Machine-learning estimates, not calculations

At the ML-predicted HSE06 level, a Si–S defect pair (Si_Al–S_O) in α-Al2O3 (R-3c) shows a binding energy (positive if they attract) (S_O(0) + Si_Al(-3) → S_O–Si_Al(-3)) of 1.15 eV.
At the estimated HSE06 level, a N–Cl defect pair (N_O–Cl_O) in rutile SnO2 (P42/mnm) (remark: shallow levels aren't counted) shows a transition level above valence band (+1/0) of 1.82 eV.
According to estimated r2SCAN, diffusion of interstitial C in diamond-cubic Si (q=+2) has a migration barrier of 0.83 eV.
According to ML-HSE06, a Li–La defect pair (Li_Zr–La_Zr) in m-ZrO2 has a binding energy (positive if they attract) (La_Zr(-1) + Li_Zr(+1) → La_Zr–Li_Zr(0)) of 1.45 eV.
According to ML-estimated HSE06, an Y–Be defect pair (Y_Ga–Be_Ga) in wurtzite GaN has a binding energy (positive if they attract) (Be_Ga(-1) + Y_Ga(0) → Be_Ga–Y_Ga(-1)) of 0.2 eV.
According to surrogate HSE06, an O–Mn defect pair (O_i–Mn_i) in wurtzite AlN (P63mc) has a binding energy (positive if they attract) (between neutral defects) of 2.31 eV.
At the ML-HSE06 level, Na on B's site next to interstitial Cl in h-BN (P63/mmc) (remark: shallow levels aren't counted) shows a transition level above valence band (+1/0) of 0.99 eV.
At the surrogate HSE06 level, Li on Zn's site next to Na on In's site in InGaZnO4 (P2/m) (an ordered alloy) shows a binding energy (positive if they attract) (Li_Zn(0) + Na_In(0) → Li_Zn–Na_In(0)) of 0.59 eV.
At the ML-estimated HSE06 level, a N–Nb defect pair (N_i–Nb_C) in 4H-SiC shows a binding energy (positive if they attract) (Fermi level at the valence band's top) of 0.08 eV.
At the ML-predicted HSE06 level, P on S's site next to Zr on Mo's site in 2H-MoS2 (P63/mmc) shows a binding energy (positive if they attract) (P_S(-1) + Zr_Mo(-2) + 2 h⁺ → P_S–Zr_Mo(-1)) of 0.06 eV.
At the ML-estimated HSE06 level, a Ni–vacancy defect pair (Ni_i–Va_Cu) in cuprite (Cu2O) (remark: shallow levels aren't counted) shows a transition level above valence band (+1/0) of 0.46 eV.
At the estimated HSE06 level, a F–S defect pair (F_i–S_O) in bixbyite In2O3 (Ia-3) (remark: shallow levels aren't counted) shows a transition level above valence band (+3/+1) of 1.04 eV.
At the ML-predicted HSE06 level, a Li–Y defect pair (Li_i–Y_Hf) in m-HfO2 shows a binding energy (positive if they attract) (between neutral defects) of 5.28 eV.
According to estimated HSE06, a Mg–Ca defect pair (Mg_Ga–Ca_Ga) in zinc blende GaAs (remark: shallow levels aren't counted) has a transition level above valence band (0/-1) of 0.07 eV.
At the surrogate r2SCAN level, Ni migration by the vacancy mechanism in TaC (Fm-3m) (rock-salt, on Ta's site, paired with a vacancy of Ta) shows a migration barrier of 4.04 eV.
At the ML-estimated HSE06 level, a Li–vacancy defect pair (Li_i–Va_Ga) in monoclinic Ga2O3 (remark: shallow levels aren't counted) shows a transition level above valence band (-1/-2) of 1.71 eV.
According to ML-HSE06, a P–Cl defect pair (P_O–Cl_O) in zircon-type HfSiO4 has a binding energy (positive if they attract) (between neutral defects) of 4.22 eV.
According to ML-predicted HSE06, a H–vacancy defect pair (H_i–Va_As) in B3 AlAs has a binding energy (positive if they attract) (v_As(-1) + H_i(-1) → v_As–H_i(-2)) of 0.9 eV.
At the estimated HSE06 level, Hf on Zr's site next to P on Zr's site in ZrSiO4 (I41/amd) shows a binding energy (positive if they attract) (Fermi level at mid-gap) of 0.09 eV.
At the ML-predicted r2SCAN level, P migration by the interstitial mechanism in BeO (P63mc) (wurtzite, charge +1) shows a migration barrier of 1.55 eV.
At the surrogate HSE06 level, Re on Si's site next to interstitial Cu in α-quartz SiO2 (P3221) shows a binding energy (positive if they attract) (between neutral defects) of 2.64 eV.
At the ML-HSE06 level, a Zr–K defect pair (Zr_Y–K_Y) in cubic Y2O3 shows a binding energy (positive if they attract) (Fermi level at the conduction band's bottom) of -0.05 eV.
According to estimated HSE06, a Li–In defect pair (Li_i–In_C) in C (Fd-3m) (remark: shallow levels aren't counted) has a transition level above valence band (0/-1) of 5.28 eV.
At the ML-HSE06 level, a Li–Bi defect pair (Li_i–Bi_Ge) in diamond-cubic Ge (Fd-3m) shows a binding energy (positive if they attract) (Bi_Ge(+1) + Li_i(+1) → Bi_Ge–Li_i(+2)) of -0.28 eV.